A fitted model's guesses for materials that may not exist.

[ML-DFT (r2SCAN)] Zn2Pt (space group Cmm2): elastic shear modulus = 58 GPa
[ML-hybrid DFT (HSE06)] Ca4TeSe3 (space group R3m), Na_{Ca} defect (remark: further charges may be stable): transition level ε(+1/0) measured from the VBM = 0.33 eV
[ML-r2SCAN+rVV10 with HSE06 band edges] tetragonal SnO2(100)/hexagonal NaO(10-10) interface: E_v(SnO2) - E_v(NaO) = -1.27 eV
[ML-r2SCAN with HSE06 band edges] Al4SiO8 (space group C2/m), H_{i} defect, under the most favorable growth conditions for the defect (remark: further charges may be stable): energy of defect formation with the Fermi level at the gap centre = 1.48 eV